Machine-learning estimates, not calculations

Formula; System; Functional; Remark; Charge transition level (-1/-2) below the conduction band minimum [eV]
4H-SiC; Ni replacing a Si atom next to a Pt atom occupying a Si site; ML-predicted HSE06; shallow levels aren't counted; 1.36